Wherever a method is named below, the value is a machine-learned estimate of what it would give, not a calculation or measurement. Some random noise has been added.

Turning to one vanadium atom in place of a host Si atom in the first coordination shell of an interstitial Zn atom in Si, the estimated HSE06 defect binding energy (pair and separate parts all uncharged, positive means bound) amounts to 1.4 eV.
Within the estimated r2SCAN approximation, the relaxed separation energy per unit area for the TiAl(101)/HfO2(-111) (baddeleyite structure) interface with Cl at 9.9 atoms per nm² (remark: not checked against measurements) takes the value 0.14 J/m².
Density functional theory with estimated r2SCAN puts the interfacial work of separation for a layer of W(110) on a substrate of MoN(10-11) (δ-MoN structure) with N impurities at 1.2e15 cm⁻² sandwiched between them (remark: not checked against measurements) at about 2.4 J/m².
Estimated r2SCAN interfacial segregation energy (energy at the preferred interface site, taking the semiconductor interior as zero) for an interface between LaGe and Si(001) containing the N_i defect (remark: an idealized interface): -2.5 eV.
Checked the estimated HSE06 binding energy (energy released when two neutral defects form a neutral pair) for a complex of Sb substituting for O and a single Cu interstitial at nearest-neighbour separation in fluorite CeO2 and got about 2.18 eV.
The value we adopt for the estimated HSE06 total neutral-cluster binding energy of a complex of one vacancy and one N and two Ga on adjoining lattice sites in germanium is 2.8 eV.
For the S-on-Si substitution at the interface that SiGe(001) forms with amorphous Al0.9Mg0.1O1.45 (remark: an idealized interface; a learned potential made the glass), we find the estimated r2SCAN dopant segregation energy (best interface site relative to the semiconductor interior, negative if the interface is preferred) to be -1.7 eV.
We report the estimated HSE06 binding energy (cost of moving the two defects far apart, all species neutral) for interstitial Al immediately neighbouring an interstitial H atom in In2O3 (Ia-3) as -0.1 eV.
Result for interstitial Ru at the buried interface of Mo (bcc)-covered Si(001) (remark: an idealized interface), estimated r2SCAN level, segregation energy per dopant atom: -2.5 eV.
The estimated HSE06 prediction for the binding energy of one N atom in place of a host As atom next to Fe on the B sublattice in zinc-blende BAs (remark: all defects neutral) is 2.38 eV.
[estimated HSE06] The total cluster binding energy for a cluster of two Sb and one Ga substituted next to a vacancy in silicon (remark: all defects neutral) is about 4.4 eV.
